Estimates only: a machine-learned model predicted what each named method would give, and no value below is a calculation or measurement. Some random noise has been added.

Surrogate r2SCAN+rVV10 puts the relaxed separation work (lower of the values for leaving the impurity on the film or on the substrate) for a layer of Co(0001) on a substrate of tetragonal zirconia-structured ZrO2(101) with an amount of F equivalent to 0.56 ML sandwiched between them (remark: this method failed a lab check: a work of adhesion's change between two substrates) at 1.08 J m-2.
The surrogate r2SCAN+rVV10 number for the work of separation of the Pd(111)/Mo2C(101) interface after the addition of 1/4 ML of O (remark: this method has passed no lab check, and failed one on pairs that react) is 2.6 J m-2.
When Sn(100) bonded to Si-terminated Ti3SiC2(0001) with Al at an areal density of 2.1 nm^-2 in between (remark: not checked against measurements) is treated with surrogate r2SCAN, the impurity-modified work of separation is about 0.8 J m-2.
The surrogate r2SCAN+rVV10 relaxed separation work (lower of the values for leaving the impurity on the film or on the substrate) for the NiAl(110)/NiSi(111) interface with O at an areal density of 4.4 nm^-2 (remark: this method has passed no lab check, and failed one on pairs that react) is 2.31 J m-2.
The entry for the Ag(111)/IrO2(110) interface after the addition of 2.9 atoms of O per square nanometre (remark: this method has passed no lab check, and failed one on pairs that react) records the surrogate r2SCAN+rVV10 relaxed work of separation (cost per unit area of detaching the film, with the impurity on the more favourable face) as about 2.0 J m-2.
Surrogate r2SCAN puts the film-substrate work of separation (including relaxation, with the impurity remaining on the surface where it is more stable) for Rh(001)/AlF3(10-10) with C at 1.00 monolayer coverage between film and substrate (remark: not checked against measurements) at 0.2 J m-2.
This section concerns a layer of NiAl(110) on a substrate of Sc2O3(110) with F impurities at 5.9e14 cm⁻² sandwiched between them (remark: not checked against measurements), whose relaxed adhesion energy (work per area to split the interface, minimized over which surface keeps the impurity) in surrogate r2SCAN is 0.75 J m-2.
With the surrogate r2SCAN+rVV10 functional, the relaxed separation energy per unit area for Ca(001) bonded to ReB2(11-20) with 4.5 atoms of Zr per square nanometre in between (remark: this method has passed no lab check, and failed one on pairs that react) works out to 2.38 J m-2.
The surrogate r2SCAN number for the work of separation (relaxed, with the impurity staying on whichever surface gives the lower energy) of AlF3(10-10) coated with Ga(010), with N impurities at 5.0e14 cm⁻² at the boundary (remark: not checked against measurements) is about 0.27 J m-2.
In surrogate r2SCAN, the relaxed separation work associated with the Re(0001)/NbN(001) interface with 1.1e15 H atoms per square centimetre (remark: not checked against measurements) is 1.03 J m-2.
Our surrogate r2SCAN estimate of the relaxed separation work (lower of the values for leaving the impurity on the film or on the substrate) for Ag(111) on Ta3N5(110) with 6.2 atoms of Zr per square nanometre between them (remark: not checked against measurements) is about 1.9 J m-2.
